{"formula": "wurtz-stannite Cu2CdSiSe4", "case": "cobalt at the copper position", "xc": "ML-hybrid DFT (HSE06)", "remark": "further charges may be stable", "(+1/0) level relative to the valence band maximum [eV]": 0.99}
{"formula": "Cu2CdSiSeS3", "sg": "Cm", "case": "N on S's site", "xc": "ML-hybrid DFT (HSE06)", "remark": "further charges may be stable", "(+1/0) level relative to the valence band maximum [eV]": 0.13}
{"formula": "Cd2GeS4", "sg": "Pnma", "case": "Ge on Cd's site", "xc": "ML-r2SCAN with HSE06 band edges", "remark": "further charges may be stable", "(+1/0) level relative to the valence band maximum [eV]": 1.19}
{"formula": "olivine-type Mg2GeSe4", "case": "selenium monovacancy", "xc": "ML-hybrid DFT (HSE06)", "remark": "further charges may be stable", "(+1/0) level relative to the valence band maximum [eV]": 0.76}
{"formula": "praseodymium indate", "sg": "#62", "case": "zirconium at the praseodymium position", "xc": "ML-r2SCAN with HSE06 band edges", "remark": "further charges may be stable; 4f levels left out", "(+1/0) level relative to the valence band maximum [eV]": 4.13}
{"formula": "MgZn3S4", "sg": "#215", "case": "gadolinium at the zinc position", "xc": "ML-hybrid DFT (HSE06)", "remark": "further charges may be stable; 4f levels left out", "(+1/0) level relative to the valence band maximum [eV]": 3.50}
{"formula": "Ga3AlO6", "sg": "R-3", "case": "F on O's site", "xc": "ML-hybrid DFT (HSE06)", "remark": "further charges may be stable", "(+1/0) level relative to the valence band maximum [eV]": 5.28}
{"formula": "gallium nitride", "sg": "#186", "case": "copper at the gallium position", "xc": "ML-r2SCAN with HSE06 band edges", "remark": "further charges may be stable", "(+1/0) level relative to the valence band maximum [eV]": 0.57}
{"formula": "YSc2N3", "sg": "#164", "case": "zirconium at the scandium position", "xc": "ML-r2SCAN with HSE06 band edges", "remark": "further charges may be stable", "(+1/0) level relative to the valence band maximum [eV]": 0.88}
{"formula": "Ba2OTe", "sg": "#129", "case": "dysprosium at the barium position", "xc": "ML-r2SCAN+rVV10 with HSE06 band edges", "remark": "further charges may be stable; 4f levels left out", "(+1/0) level relative to the valence band maximum [eV]": 2.61}
{"formula": "ZnGeO3", "sg": "R-3", "case": "S on O's site", "xc": "ML-r2SCAN with HSE06 band edges", "remark": "further charges may be stable", "(+1/0) level relative to the valence band maximum [eV]": 1.39}
{"formula": "KAgSe2", "sg": "#127", "case": "indium at the potassium position", "xc": "ML-DD-RSH-CAM", "remark": "further charges may be stable", "(+1/0) level relative to the valence band maximum [eV]": 0.70}
{"formula": "Sr3GaN3", "sg": "#176", "case": "aluminum interstitial", "xc": "ML-DD-RSH-CAM", "remark": "further charges may be stable", "(+1/0) level relative to the valence band maximum [eV]": 1.72}
{"formula": "tin carbide", "sg": "#186", "case": "fluorine at the carbon position", "xc": "ML-DFT (r2SCAN)", "remark": "further charges may be stable", "(+1/0) level relative to the valence band maximum [eV]": 1.16}
{"formula": "Lu2Al2Fe3Si2O7", "sg": "#113", "case": "titanium at the aluminum position", "xc": "ML-hybrid DFT (HSE06)", "remark": "further charges may be stable", "(+1/0) level relative to the valence band maximum [eV]": 0.77}
{"formula": "CdRh2Se4", "sg": "#227", "case": "native cadmium interstitial", "xc": "ML-r2SCAN with HSE06 band edges", "remark": "further charges may be stable", "(+1/0) level relative to the valence band maximum [eV]": 1.00}